Output of a DFT surrogate for known or invented materials (not first-principles results)

Task: estimate the ML-r2SCAN result for Cu3Pt2Sr (No. 191).
Answer: plasma frequency 5.04 eV